These calculated values have been blurred a little, so none is exact.

With exchange and correlation described by approximate HSE06 (VASP, unrelaxed), the bulk-to-site segregation energy for Si-site Sn at the junction of amorphous Ti0.33(Si,Ge)0.67 with Si0.5Ge0.5 (sample no. 2, layer 1, site no. 1, local environment: 2 Ge, 2 Si) is -0.20 eV.
If approximate HSE06 (VASP, unrelaxed, k points: 2) is used for Al_Ge at the a-Ti0.50(Si,Ge)0.50/Si0.5Ge0.5 interface (layer 1, site 2, neighbors: 3 Ti + 2 Ge + 1 Si, sample 10), the resulting bulk-to-site segregation energy is about -0.5 eV.
Within approximate HSE, the migration energy barrier E_m parallel to the (0 0 1) plane for beryllium-vacancy-assisted migration of beryllium-site scandium in wurtzite BeO (singly negative) comes to about 2.74 eV.
Here the ΔE (substituting for Ge in bulk Si0.5Ge0.5, relative to the main interface site) for Sb in place of Ge or Si at the interface of Si0.5Ge0.5 on Ge(001) (1.55×10¹⁴ per cm²) (remark: the alloy is an ordered stand-in) is given by approximate HSE as -0.09 eV.
Our approximate r²SCAN estimate of the 3D migration barrier for diffusion of interstitial hydrogen in rock-salt TiC is about 0.96 eV.
For the solute segregation energy ΔE_seg referenced to a bulk-like site in Si for Sb in place of Ge or Si at the interface of Si0.5Ge0.5 on Si(111) (1.95×10¹⁴ per cm²) (remark: the alloy is an ordered stand-in), the approximate r²SCAN value is about 0.0 eV.
